# Properties predicted by machine learning (not calculations)

Crystal; Space group; System; Functional; Remark; Result
orthorhombic Li₃Cu₂Al₅S₁₀; Pna2₁; -; ML-r2SCAN, averaged at 300 K, over all directions; -; direction-averaged hole mass 5.1 m0
tetragonal GeO₂(100) grown on monoclinic LuNbO₄(110); -; -; ML-r2SCAN+rVV10 with HSE06 band edges; -; ΔEv (GeO₂ relative to LuNbO₄) -1.77 eV
K2C2O4·H2O; C2/c; (101) surface; ML-r2SCAN meta-GGA; -; ionisation energy 5.55 eV
GaAs/Si₀.₂₁₈₇₅Ge₀.₆₈₇₅Sn₀.₀₉₃₇₅ grown on Ge(110); -; -; ML-HSE06+SOC; this method failed a lab check; ΔEc (Si₀.₂₁₈₇₅Ge₀.₆₈₇₅Sn₀.₀₉₃₇₅ relative to GaAs) -0.05 eV